Estimated by a model fitted to DFT

compound & space group & case & method & result \\
\hline
3C-SiC & No. 216 & O–Ca defect pair (OC–CaC) & ML-estimated HSE06 & complex binding energy for (Ca$_{\mathrm{C}}$-O$_{\mathrm{C}}$)$^{×}$ formed from Ca$_{\mathrm{C}}$′′ + O$_{\mathrm{C}}^{••}$ (positive means attraction) 2.74 eV \\
h-BN & P63/mmc & Li on B's site next to S on N's site & ML-estimated HSE06 & complex binding energy for E$_{F}$ = E$_{v}$ + E$_{g}$/2 (positive means attraction) 3.27 eV \\
tetragonal ZrSiO$_{4}$ & No. 141 & Sn–N defect pair (SnSi–NO) & ML-estimated HSE06 & complex binding energy for (N$_{\mathrm{O}}$-Sn$_{\mathrm{Si}}$)$^{•}$ formed from N$_{\mathrm{O}}^{•}$ + Sn$_{\mathrm{Si}}^{×}$ (positive means attraction) 0.51 eV \\
corundum Al$_{2}$O$_{3}$ & No. 167 & C$_{\mathrm{i}}$ migration, net charge 0 & ML-predicted r2SCAN & migration barrier 2.48 eV \\